These calculated values have been blurred a little, so none is exact

According to approximate HSE06, substitutional N on the O sublattice beside a Hf atom occupying a Si site in α-quartz SiO2 (P3221) has a E_C − ε(0/-1) of 4.19 eV.